Neural-network predictions for possibly hypothetical materials:

Tl2CrMoO6(20-1) surface (space group C2/m, monoclinic) by ML-r2SCAN+U -> E_surf 0.43 J/m2
LaInSb(001) surface (space group P4/nmm, tetragonal) by ML-r2SCAN -> E_surf 0.45 J/m2
Li3CaNb2BiSbO7 (space group Cm), (001) surface by ML-r2SCAN+rVV10 -> E_surf 0.54 J/m2
CaBGa(101) surface (space group Pnma, orthorhombic) by ML-r2SCAN -> E_surf 0.74 J/m2
Cs3Zn3Cd7Te3O9(10-1) surface (space group P2_1/c, monoclinic) by ML-r2SCAN+rVV10 -> E_surf 0.47 J/m2
Ta3InN (space group Pm-3m), (110) surface by ML-r2SCAN -> E_surf 1.81 J/m2
La2InSi2(311) surface (space group P4/mbm, tetragonal) by ML-r2SCAN+rVV10 -> E_surf 1.09 J/m2
La3Mg2Co2(010) surface (space group C2/m, monoclinic) by ML-r2SCAN -> E_surf 0.80 J/m2
ScFeBC(101) surface (space group P4/nmm, tetragonal) by ML-r2SCAN -> E_surf 2.17 J/m2
Au7Sn5(02-1) surface (space group P-1, triclinic) by ML-r2SCAN -> E_surf 0.52 J/m2
KAgZrS3(131) surface (space group Cmcm, orthorhombic) by ML-r2SCAN+rVV10 -> E_surf 0.55 J/m2
HfTi12Sn3O32(21-1) surface (space group C2, monoclinic) by ML-r2SCAN -> E_surf 1.22 J/m2